Neither calculated nor measured, every value below is a machine-learned model's estimate of what the named method would find. Some random noise has been added.

With ML-estimated r2SCAN meta-GGA, the dopant segregation energy for one germanium atom in place of a host Si atom where Yb$_{3}$Ge$_{5}$ meets Si(111) (remark: an idealized interface) is -0.1 eV.
Estimated bulk-to-interface transfer energy (dopant energy at the best interface site minus that in the semiconductor) for interstitial nitrogen in the interfacial region of MoN (rock salt)/Si(100) (remark: an idealized interface) (ML-estimated r2SCAN meta-GGA): -1.3 eV.
The table lists the ML-estimated HSE06 hybrid DFT total neutral-cluster binding energy for a monovacancy with two Se and two In substituted in its first shell in diamond cubic Si (Fd-3m) as 8.2 eV.
Result for the Pt-Na pair (Pt_i–Na_Zn) in wurtzite zinc(II) oxide, ML-estimated HSE06 hybrid DFT level, binding energy (positive if they attract) (between neutral defects): 2.24 eV.
The ML-estimated r2SCAN meta-GGA prediction for the separation energy per unit area (after relaxation, impurity kept on the side that minimizes the energy) of the interface between Pd(111) and BeAl$_{2}$O$_{4}$(100) containing 9.7 atoms of sulfur per square nanometre (remark: not checked against measurements) is about 0.5 J/m².
We report the ML-estimated HSE06 hybrid DFT interstitial trapping energy for the W_i defect trapped by a single In3V defect in diamond cubic silicon (Fd-3m, no. 227) (remark: all defects neutral) as 1.6 eV.
The value we adopt for the ML-estimated HSE06 hybrid DFT pair binding energy for neutral defects (energy cost of separating the pair) of a defect pair of Ca at the Zr position and Zn in an interstitial position (Ca_{Zr}–Zn_{i}) in monoclinic ZrO2 (P21/c, no. 14) is 5.81 eV.
System: the silver–sulfur complex (Ag_i–S_i) in zinc-blende Si0.5Ge0.5 (compositionally ordered alloy); functional: ML-estimated HSE06 hybrid DFT; E_b (neutral defects, > 0 is attractive): about 1.16 eV.
The ML-estimated HSE06 hybrid DFT data give the binding energy of the complex for neutral defects (> 0 is attractive) for an O dopant on a C site adjacent to Cl in an interstitial position (O_C–Cl_i) in 4H-SiC as 4.8 eV.
Within ML-estimated r²SCAN+rVV10, the relaxed separation energy per unit area for the Ag(111)/Ti$_{5}$Si$_{3}$(10$\bar{1}$0) interface after the addition of chlorine at 10.6 atoms per nm² (remark: this method has passed no lab check, and failed one on pairs that react) comes to about 0.84 J/m².
